Surrogate-model predictions

According to ML-predicted r2SCAN, Nb migration by the interstitial mechanism in ZrO2 [P42/nmc] (tetragonal, charge +2) has a migration barrier of 2.19 eV.
At the ML-predicted r2SCAN level, Fe migration by the interstitial mechanism in C [Fd-3m] (diamond-cubic, charge 0) shows a migration barrier of 1.28 eV.
At the estimated r2SCAN level, diffusion of the Ta_La-Vac_La complex in hexagonal La2O3 (singly negative) shows a migration barrier of 2.08 eV.
According to estimated r2SCAN, Y migration by the vacancy mechanism in MgO [Fm-3m] (rock-salt, on Mg's site, paired with a vacancy of Mg, charge -1) has a migration barrier of 2.81 eV.
At the ML-r2SCAN level, Ga migration by the interstitial mechanism in AlN [P63mc] (wurtzite, charge -1) shows a migration barrier of 1.37 eV.
According to ML-predicted r2SCAN, Ag_i diffusion in GaN (singly positive) has a migration barrier of 0.76 eV.
At the surrogate HSE06 level, vanadium migration by the interstitial mechanism in MoS2 [P63/mmc] (bulk 2H, charge +3) shows a migration barrier of 1.37 eV.
According to surrogate r2SCAN, Ge migration by the interstitial mechanism in SrTiO3 [I4/mcm] (tetragonal, charge 0) has a migration barrier of 0.99 eV.
According to ML-r2SCAN, Sb migration by the interstitial mechanism in Cu2O [Pn-3m] (cuprite, charge +1) has a migration barrier of 0.49 eV.
At the surrogate HSE06 level, diffusion of the As_Ga-Vac_Ga complex in β-Ga2O3 (triply negative) shows a migration barrier of 2.77 eV.
According to ML-predicted HSE06, Pd_i diffusion in zinc-blende BAs (net charge 0) has a migration barrier of 1.07 eV.
At the ML-estimated r2SCAN level, S_i diffusion in polar orthorhombic HfO2 (net charge 0) shows a migration barrier of 0.86 eV.
According to estimated HSE06, C_i diffusion in corundum Al2O3 (doubly positive) has a migration barrier of 2.47 eV.
At the ML-estimated r2SCAN level, Cr migration by the vacancy mechanism in SiC [F-43m] (3C, on C's site, paired with a vacancy of C, charge +2) shows a migration barrier of 5.79 eV.
According to estimated r2SCAN, Sb_i diffusion in Si (singly negative) has a migration barrier of 0.9 eV.
According to estimated r2SCAN, Ag_i diffusion in InP (doubly positive) has a migration barrier of 0.54 eV.
According to ML-predicted r2SCAN, Si migration by the interstitial mechanism in GaAs [F-43m] (zinc-blende, charge +1) has a migration barrier of 0.82 eV.
At the estimated HSE06 level, Sn_i diffusion in rutile TiO2 (doubly positive) shows a migration barrier of 1.37 eV.
According to ML-HSE06, Ru_i diffusion in ZnO (singly positive) has a migration barrier of 0.99 eV.
According to ML-predicted HSE06, Sc_i diffusion in ZnTe (triply positive) has a migration barrier of 1.24 eV.
At the ML-predicted r2SCAN level, Sn_i diffusion in bixbyite In2O3 (doubly positive) shows a migration barrier of 1.41 eV.
According to ML-HSE06, Mo_i diffusion in rutile GeO2 (triply positive) has a migration barrier of 2.1 eV.
According to estimated r2SCAN, diffusion of the Mo_N-Vac_N complex in WC-type TaN has a migration barrier of 4.84 eV.
According to ML-HSE06, Y_i diffusion in GaP (triply positive) has a migration barrier of 1.87 eV.
According to ML-r2SCAN, Al migration by the interstitial mechanism in SiGe [F-43m] (ordered zinc-blende, charge 0) has a migration barrier of 1.37 eV.
At the surrogate r2SCAN level, Cl migration by the vacancy mechanism in Mo [Im-3m] (bcc, on Mo's site, paired with a vacancy of Mo) shows a migration barrier of 1.43 eV.
At the ML-estimated r2SCAN level, S_i diffusion in rutile SnO2 (doubly negative) shows a migration barrier of 0.41 eV.
At the surrogate HSE06 level, Zr migration by the interstitial mechanism in LaAlO3 [R-3c] (rhombohedral, charge +2) shows a migration barrier of 2.19 eV.
At the surrogate r2SCAN level, Mn_i diffusion in ordered ferroelectric Hf0.5Zr0.5O2 (doubly positive) shows a migration barrier of 2.36 eV.
At the ML-HSE06 level, Zr_i diffusion in GaSb (singly positive) shows a migration barrier of 1.79 eV.
At the ML-predicted r2SCAN level, Br_i diffusion in rhombohedral LiTaO3 (singly negative) shows a migration barrier of 1.05 eV.
At the ML-predicted r2SCAN level, Sn_i diffusion in rhombohedral YOF (net charge +4) shows a migration barrier of 2.62 eV.